Wherever a method is named below, the value is a machine-learned estimate of what it would give, not a calculation or measurement. Some random noise has been added.

The short answer is that the ML-predicted HSE06 defect-defect binding energy for the N_O substitutional defect directly beside the Li_Al substitutional defect in rhombohedral LaAlO3 (remark: all defects neutral) is about -0.2 eV.
The ML-predicted HSE06 value of the incremental binding energy (separate cluster and interstitial minus the combined complex, all neutral) for a cluster of two B substituted next to a vacancy in Ge (Fd-3m) after capturing interstitial C is about 4.6 eV.
With ML-predicted r2SCAN, the solute segregation energy (energy with the dopant at its preferred interface site less that with it in the semiconductor) for substitutional Zn where AuAl2 (fluorite type) meets SiGe(001) (remark: an idealized interface) is -1.3 eV.
Our ML-predicted HSE06 estimate of the neutral-state binding energy for CdTe containing As on the Cd sublattice and an extra N atom between lattice sites as nearest neighbours is about 2.11 eV.
Note on substitutional Bi at the junction of amorphous Ti0.8Zr0.2O2 and Ge(001) (remark: an idealized interface; a learned potential made the glass): interface segregation energy (referenced to the dopant inside the semiconductor, negative if the best interface site attracts it) with ML-predicted r2SCAN is -0.03 eV.
When the 1NN complex of a single Ta interstitial with Be occupying one Ge site in germanium is treated with ML-predicted HSE06, the binding energy (separated minus paired, all defects neutral) is 2.18 eV.
Note that the ML-predicted r2SCAN dopant segregation energy (positive if the dopant prefers the semiconductor interior to every interface site) for Be at a site normally held by Si at the plane of contact between Pd2Ge and Si(111) (remark: an idealized interface) is about -1.29 eV.
Q: What is the ML-predicted HSE06 neutral binding energy (referenced to the two isolated neutral defects, positive if pairing is favoured) for an interstitial Ti atom and one Sb atom in place of a host N atom in adjacent positions in the β-Si3N4 lattice? A: about -0.1 eV.
The binding energy (energy released when two neutral defects form a neutral pair) that ML-predicted HSE06 assigns to a single Re atom replacing Ce next to an extra Co atom between lattice sites in fluorite CeO2 is 2.5 eV.
For InGaAs2 containing Ta at a site normally held by Ga and S substituting for As as nearest neighbours, ML-predicted HSE06 gives the binding energy (drop in energy from two distant neutral defects to one neutral pair) as about 0.3 eV.
Based on ML-predicted r2SCAN, the interface segregation energy for Ga at a site normally held by Si at the boundary between Si(111) and a film of LaGe (remark: an idealized interface) is estimated at -0.5 eV.
Applied to a single Hf interstitial with an extra Pt atom between lattice sites as its nearest neighbour in zinc-blende GaP, ML-predicted HSE06 gives the defect binding energy (pair and separate parts all uncharged, positive means bound) as 1.3 eV.
If ML-predicted r2SCAN is used for the Ga(010)/TiO2(110) (rutile structure) junction incorporating Cl at a coverage of 0.89 ML (remark: not checked against measurements), the resulting relaxed film-substrate work of separation is about 0.5 J/m2.
ML-predicted HSE06 neutral-pair binding energy for an extra W atom between lattice sites and the Ni_Si substitutional defect side by side in SiGe: 2.0 eV.
ML-predicted HSE06 binding energy (energy released when two neutral defects form a neutral pair) for Br substituting for Ge directly beside the Pd-on-Ge substitution in SiGe, ordered as zinc blende (the real alloy is random): 1.7 eV.
The ML-predicted r2SCAN+rVV10 functional places the relaxed separation energy per unit area for Cu(001) bonded to calcite-type MgCO3(10-14) with an amount of F equivalent to 0.62 ML in between (remark: this method failed a lab check: a work of adhesion's change between two substrates) at 0.6 J/m2.
